Estimates from a network trained on simulations for possibly hypothetical materials

1. BeZn7Te2Se6 (P-1), Te on Se's site, in the growth that favours it most: ML-r2SCAN+rVV10 with HSE06 band edges (remark: further charges may be stable) formation energy for EF in the middle of the band gap 0.01 eV
2. AgMgAlS3 (Cc), P on S's site, in the growth that favours it most: ML-r2SCAN with HSE06 band edges (remark: further charges may be stable) formation energy for EF in the middle of the band gap 1.39 eV
3. Al2GeSe (I-42d, tetragonal), point defect Zr_Al, in the growth limit that most favours this defect: ML-r2SCAN with HSE06 band edges (remark: further charges may be stable) formation energy for EF in the middle of the band gap 2.83 eV
4. zinc cadmium mercury telluride (Zn7Cd14Hg3Te24) (F-43m, cubic), point defect Ca_Hg, in the growth limit that most favours this defect: ML-r2SCAN+rVV10 with HSE06 band edges (remark: further charges may be stable) formation energy for EF in the middle of the band gap 0.90 eV
5. CaGeSiO5 (C2/c, monoclinic), point defect N_O, in the growth limit that most favours this defect: ML-r2SCAN with HSE06 band edges (remark: further charges may be stable) formation energy for EF in the middle of the band gap 2.86 eV
6. C12H18N4O6U (P-1), C on U's site, in the growth that favours it most: ML-r2SCAN with HSE06 band edges (remark: further charges may be stable) formation energy for EF in the middle of the band gap 4.45 eV
7. strontium magnesium tantalum oxide (SrMg3Ta2O9) (P63/mmc, hexagonal), point defect Vac_Mg, in the growth limit that most favours this defect: ML-r2SCAN with HSE06 band edges (remark: further charges may be stable) formation energy for EF in the middle of the band gap 1.16 eV
8. beryllium silicon nitride (Pna21, orthorhombic), point defect H_i: an ML model of the study of a defect (r2SCAN, against HSE06's band edges) (remark: further charges may be stable) defect formation energy at mid-gap under the most favorable growth conditions 2.81 eV